Output of a DFT surrogate (not simulated directly).

Mg2Al12GaNi3 [P6322, #182] by ML-r²SCAN => Poisson's ratio 0.280
La3Mn3Si10Sn5 [Pm] by ML-r²SCAN => Poisson's ratio 0.231